Values estimated by a neural network for known or invented materials (not simulated directly):

The (10-12) facet of hexagonal GaPdZr in P63/mmc was studied in ML-DFT-r2SCAN, where its r²SCAN adsorption energy of OH equals -1.85 eV.

Within ML-DFT-r2SCAN, the (211) facet of tetragonal RhRu2B2 in P4/mbm is found to have a H adsorption energy (r2SCAN) of -0.59 eV.

Within ML-DFT-r2SCAN, the (010) facet of orthorhombic Al2BaO4 in Pnma is found to have a r²SCAN adsorption energy of CO of -0.56 eV.

The (130) facet of orthorhombic Ni2BaO4 in Cmcm was studied in ML-RPBE, where its oxygen adsorption energy calculated with the RPBE functional equals 2.24 eV.